Estimated by a model fitted to DFT

According to surrogate r²SCAN+rVV10, a film of C15 ZrW2(110) on cubic Dy2O3(110) (remark: this method failed a lab check: work of separation) has an interfacial work of separation of 2.52 J/m^2.
At the surrogate r²SCAN+rVV10 level, a film of cubic Mo3Si(110) on cubic BAs(110) (remark: this method failed a lab check: work of separation) shows an interfacial work of separation of 3.32 J/m^2.
According to surrogate r²SCAN+rVV10, a film of tetragonal VNi3(101) on orthorhombic InS(100) (remark: this method failed a lab check: work of separation) has an interfacial work of separation of 2.86 J/m^2.
According to surrogate r²SCAN+rVV10, a film of tetragonal Sr2TiO4(001) on cubic GaP(100) has an interfacial work of separation of 1.25 J/m^2.
At the surrogate r²SCAN+rVV10 level, a film of hexagonal MoTe2(0001) on scheelite-type ZrGeO4(112) shows an interfacial work of separation of 0.48 J/m^2.
According to surrogate r²SCAN+rVV10, P63/mmc Os(0001) on P42/mnm SnO2(100) (remark: this method failed a lab check: work of separation) has an interfacial work of separation of 1.89 J/m^2.
According to surrogate r²SCAN+rVV10, a film of tetragonal BaCu2O2(001) on cubic CsH(100) has an interfacial work of separation of 0.71 J/m^2.
According to surrogate r²SCAN+rVV10, Pm-3m HoTl(111) on Fd-3m C(100) (remark: this method failed a lab check: work of separation) has an interfacial work of separation of 3.28 J/m^2.
According to surrogate r²SCAN+rVV10, a film of hexagonal Nb2GaC(0001) on hexagonal SrPd5(11-21) has an interfacial work of separation of 4.51 J/m^2.
According to surrogate r²SCAN+rVV10, a film of bcc Li(110) on tetragonal Zr3GeO8(001) (remark: this method failed a lab check: work of separation) has an interfacial work of separation of 1.69 J/m^2.
According to surrogate r²SCAN+rVV10, Pbcn FeAl3Si2(110) on C2/c CaGa4O7(100) (remark: this method failed a lab check: work of separation) has an interfacial work of separation of 2.01 J/m^2.
At the surrogate r²SCAN+rVV10 level, a film of cubic LuMg(110) on hexagonal Re(0001) shows an interfacial work of separation of 3.66 J/m^2.
At the surrogate r²SCAN+rVV10 level, Cmcm ZrSi(010) on P4/mmm SrNb4O6(001) shows an interfacial work of separation of 1.16 J/m^2.
According to surrogate r²SCAN+rVV10, P63/mmc Be(10-10) on I4/m Nb5Se4(100) has an interfacial work of separation of 0.97 J/m^2.
At the surrogate r²SCAN+rVV10 level, a film of α-BiTaO4(010) on rhombohedral MoS2(0001) shows an interfacial work of separation of 0.28 J/m^2.
At the surrogate r²SCAN+rVV10 level, a film of α-Ti3AlC2(0001) on hexagonal Ti2GaC(0001) shows an interfacial work of separation of 4.82 J/m^2.